Machine-learning estimates, not calculations

When TbZn (111) [Pm-3m] on MgI2 (0001) [P-3m1] is calculated with ML-r2SCAN+rVV10 (remark: this method failed a lab check: work of separation), the ideal work of separation is 0.7 J/m2.

When ZrB2 (10-11) [P6/mmm] on V6Si5 (010) [Ibam] is calculated with ML-r2SCAN+rVV10, the ideal work of separation is 3.92 J/m2.

When the Tl (0001)/fluorite-structured CoSi2 (110) interface is calculated with ML-r2SCAN+rVV10 (remark: this method has passed no lab check, and failed one on pairs that react), the ideal work of separation is 1.45 J/m2.

We ran ML-r2SCAN+rVV10 on RbAgO (110) [I4/mmm] on Bi2O2Se (112) [I4/mmm] and found that its ideal work of separation is 0.56 J/m2.

We ran ML-r2SCAN+rVV10 on SmRh (111) [Pm-3m] on Mg2Sn (111) [Fm-3m] (remark: this method failed a lab check: work of separation) and found that its ideal work of separation is 2.43 J/m2.

When Hf3Al3C5 (0001) [P63/mmc] on InAs (111)A [F-43m] is calculated with ML-r2SCAN+rVV10 (remark: this method failed a lab check: work of separation), the ideal work of separation is 1.78 J/m2.

We ran ML-r2SCAN+rVV10 on PrCd (100) [Pm-3m] on NbTe2 (20-1) [C2/m] and found that its ideal work of separation is 1.86 J/m2.

When the Ca (111)/anti-anatase-structured Mo2N (100) interface is calculated with ML-r2SCAN+rVV10 (remark: this method has passed no lab check, and failed one on pairs that react), the ideal work of separation is 2.05 J/m2.

When Re (0001) [P63/mmc] on NiSi2 (111) [Fm-3m] is calculated with ML-r2SCAN+rVV10, the ideal work of separation is 3.98 J/m2.

We ran ML-r2SCAN+rVV10 on Bi (0001) [R-3m] on PdS2 (001) [Pbca] (remark: this method failed a lab check: work of separation) and found that its ideal work of separation is 0.4 J/m2.

When LiZn (100) [Fd-3m] on BiOCl (001) [P4/nmm] is calculated with ML-r2SCAN+rVV10 (remark: this method failed a lab check: work of separation), the ideal work of separation is 0.51 J/m2.

We ran ML-r2SCAN+rVV10 on In (001) [I4/mmm] on TaGe2 (10-10) [P6222] and found that its ideal work of separation is 1.85 J/m2.